Estimated by a model fitted to DFT

Pm-3n Mo3Si(100) on Pbcn Mo2C(111) by surrogate r2SCAN+rVV10 → work of interfacial separation 4.55 J/m^2
AlN(0001)A/La4Ti3O12(0001) junction by surrogate r2SCAN+rVV10 → work of interfacial separation 2.05 J/m^2
Pm-3m BaMoO3(100) on I4/mcm W2B(211) by surrogate r2SCAN+rVV10 → work of interfacial separation 3.01 J/m^2
CsAuCl3(112)/Cs2ZrCl6(110) junction by surrogate r2SCAN+rVV10 → work of interfacial separation 0.18 J/m^2
CuGaSe2(101)/LuTaO4(010) junction by surrogate r2SCAN+rVV10 → work of interfacial separation 0.36 J/m^2
Pt2Te3(0001)/ZrC(100) junction by surrogate r2SCAN+rVV10 → work of interfacial separation 0.82 J/m^2
Fe(110)/Sc-terminated aluminium diboride-type ScB2(0001) stack by surrogate r2SCAN+rVV10 (remark: this method has passed no lab check, and failed one on pairs that react) → work of separation (WoS) 3.88 J/m^2
Gd2BiO2(001)/PtGeSe(100) junction by surrogate r2SCAN+rVV10 (remark: this method failed a lab check: work of separation) → work of interfacial separation 2.6 J/m^2
Hf(10-10)/Ag3PSe4(010) junction by surrogate r2SCAN+rVV10 (remark: this method failed a lab check: work of separation) → work of interfacial separation 2.88 J/m^2
TiAl(101)/TiO2-terminated cubic perovskite-type SrTiO3(001) stack by surrogate r2SCAN+rVV10 (remark: this method failed a lab check: a work of adhesion's change between two substrates) → work of separation (WoS) 2.16 J/m^2
Fm-3m LiBr(100) on P63mc GaN(11-20) by surrogate r2SCAN+rVV10 → work of interfacial separation 1.27 J/m^2
BaTe2(101)/AlP(100) junction by surrogate r2SCAN+rVV10 → work of interfacial separation 0.92 J/m^2
NiB(010)/ScNiSb(110) junction by surrogate r2SCAN+rVV10 (remark: this method failed a lab check: work of separation) → work of interfacial separation 2.31 J/m^2
NiTe2(0001)/ScNi2(100) junction by surrogate r2SCAN+rVV10 → work of interfacial separation 2.64 J/m^2
Pd(001)/MnP-type NiGe(210) stack by surrogate r2SCAN+rVV10 (remark: this method has passed no lab check, and failed one on pairs that react) → work of separation (WoS) 3.45 J/m^2
Nb(110)/CoO-terminated delafossite-type PtCoO2(01−11) stack by surrogate r2SCAN+rVV10 (remark: this method has passed no lab check, and failed one on pairs that react) → work of separation (WoS) 4.03 J/m^2